# Output of a DFT surrogate for possibly hypothetical materials

Compound	Space group	Theory	Distance to the next conduction band [eV]
Sr5Te2Se3I20	No. 12	ML-r2SCAN+rVV10	0.1
Ba2VCu3Se10	P-1	ML-r2SCAN+rVV10	0.1
FrBaAlF6	Imma	ML-r2SCAN meta-GGA	1.4
Al4CrCdSe12O22	No. 1	ML-r2SCAN meta-GGA	0.3
Tl2ReCl5F	No. 107	ML-r2SCAN+rVV10	0.2
Cs2ThBr6	No. 14	ML-r2SCAN+rVV10	0.0
Cr3Ga2PoS11	No. 1	ML-r2SCAN+rVV10	0.3
C10H6N4O4Se2	P21/c	ML-r2SCAN+rVV10	0.0
K4CdHg3SbP7	No. 160	ML-r2SCAN meta-GGA	0.5
Rb2Na4AsIO8	P-1	ML-r2SCAN meta-GGA	2.2
Cs2NaAl3F12	R-3m	ML-r2SCAN meta-GGA	2.0
C9H12V2O4	No. 4	ML-r2SCAN+rVV10	0.0
In2SnTe4	Cccm	ML-r2SCAN+rVV10	0.2
Hf2Pt2InSb	I-42d	ML-r2SCAN meta-GGA	0.0
Li6Mg9GaCl27	No. 37	ML-r2SCAN meta-GGA	0.2
BaZrN2	P63/mmc	ML-r2SCAN meta-GGA	0.7
Ra2CaSn2O7	No. 139	ML-r2SCAN meta-GGA	1.7
ScCo(SN)6	No. 194	ML-r2SCAN meta-GGA	0.0
Rb2NbZnF7	No. 21	ML-r2SCAN meta-GGA	0.1
Li2K2ZnSb2	No. 166	ML-r2SCAN+rVV10	1.5
C28H30O2S2	P-1	ML-r2SCAN+rVV10	0.7
CsBiMgBr6	No. 149	ML-r2SCAN+rVV10	0.2
NaCa2SiPO7	No. 15	ML-r2SCAN meta-GGA	1.2
Ba5AsP4Se12	No. 84	ML-r2SCAN+rVV10	0.0
RbHgCl	No. 12	ML-r2SCAN+rVV10	1.5
KLa(CO3)2	No. 15	ML-r2SCAN meta-GGA	0.0
Ca2V2BiClO8	Cm	ML-r2SCAN meta-GGA	0.1
Na2PtCuH6	P-3m1	ML-r2SCAN meta-GGA	1.9
K3AgSe2	No. 167	ML-r2SCAN+rVV10	1.3
C12H12Cl2GaB	No. 4	ML-r2SCAN+rVV10	0.0
BaLaLiTeS2	No. 63	ML-r2SCAN+rVV10	0.4
C5H16ClI2O4PMg	No. 2	ML-r2SCAN+rVV10	0.2